Properties predicted by machine learning for materials that may not exist (not simulated directly)

| formula | space group | theory | remark | result |
|---|---|---|---|---|
| MgSiOx glass (Mg:Si = 55:45) | - | ML-r²SCAN | a learned potential made the glass | energy of formation per atom -2.93 eV per atom |
| Ga–Ge–Te glass (6 at.% Ga, 12 at.% Ge and 82 at.% Te) | - | ML-r2SCAN+D3 | a learned potential made the glass | energy of formation per atom 0.04 eV per atom |
| In0.375Al0.1875Ga0.4375As/GaAs on InP(001) | - | ML-HSE06+SOC | this method failed a lab check | valence-band edge of the first layer above that of the second layer -0.23 eV |
| Ge–Si–Sb–Te glass (7 at.% Ge, 21 at.% Si, 10 at.% Sb and 62 at.% Te) | - | ML-r2SCAN with HSE06's shift | a learned potential made the glass; this method failed a lab check | predicted Eg (Tauc) 0.96 eV |
| As₁₀BeMg₄Si₅ | #87 | ML-G0W0 with spin-orbit coupling | - | predicted band gap 2.04 eV |
| Ba₂MgRh₂ | #71 | ML-HSE | - | predicted band gap 0.00 eV |
| interface between Mo₂N and F-terminated diamond(111) | - | ML-r2SCAN with HSE06 band edges | this method failed a lab check | electron injection barrier 0.90 eV |
| amorphous La66Si30Sc4 oxide | - | an ML model of a learned potential | - | mass density (ρ) 5.24 g/cm³ |